Estimates, from a fitted model

Columns: ML-estimated fundamental gap [eV]; ML-estimated bulk modulus [GPa]; ML-estimated energy of formation [eV per atom]
F$_3$O$_6$WY$_3$ is 4.01, 135, -3.59
ScFeO$_{2.8}$S$_{0.2}$ is 2.06, 154, -2.71
Rb0.94Cs0.06BaAsS4 is 2.92, 20.4, -1.22
Ba$_3$BiF$_3$S$_3$ is 1.92, 47.1, -2.67
CuGa$_{0.3}$In$_{0.7}$Te$_2$ is 1.08, 44.9, -0.34
CuPSe6 is 1.77, 21.4, -0.11
BaClCuO$_7$V is 2.26, 42.5, -1.70
MoS$_{1.08}$Se$_{0.92}$ is 1.70, 52, -0.89
ZrClO is 1.41, 40.7, -2.83
Ag$_2$LiO$_4$P is 3.21, 79, -1.73
Ta$_2$Te$_{11}$Tl$_4$ is 0.48, 21.5, -0.29
C$_4$Fe$_2$O$_{13}$Sr$_2$ is 2.72, 88, -2.04
Br$_2$Mn$_2$O$_7$ is 2.21, 28.4, -0.86
Sn$_{0.1}$Pb$_{0.9}$Se$_{0.8}$S$_{0.2}$ is 0.18, 51, -0.49
MgGa2Se3.8S0.2 is 2.89, 41.7, -0.98
Fe$_2$NaNd$_2$O$_8$Ta is 1.97, 139, -2.80
CuMg$_4$N$_4$Ni is 1.29, 104, -0.62
Y$_2$Na$_{0.08}$Se$_{2.92}$ [Fddd] is 2.31, 56, -2.14
Cd0.94Pb0.06I2 [P63mc] is 3.16, 18.1, -0.68
O3SbTb is 3.22, 76, -2.72
Zn$_{0.85}$Ga$_{0.13}$P$_{0.15}$S$_{0.87}$ is 2.74, 74, -0.94
Zn$_{0.18}$Mn$_{0.82}$Ga$_2$Se$_4$ is 2.51, 44.2, -0.79
HgKNaS$_4$Sn is 2.63, 24.0, -0.84
CuP$_2$Se$_6$Sm [P2$_1$/c] is 1.67, 34.5, -0.71
Gd$_{0.8}$Lu$_{3.2}$Au$_2$O$_9$ is 2.48, 156, -2.72
Sm(OH)$_2$·H$_2$O is 5.67, 62, -1.86
H$_2$OCl$_3$AuNC$_3$ [C2/c] is 2.67, 9.4, -0.23
Ca3TmB3S9 is 3.15, 46.7, -1.49
AgCN0.92P0.08 [R3m] is 3.92, 28.8, 0.51
Cd2.94Zn0.06Te2MoO10 is 3.81, 53, -1.49
In$_{1.74}$Zn$_{0.26}$O$_3$ is 3.40, 175, -1.90
RbAl0.99Fe0.01Te2O6 is 3.95, 40.9, -1.90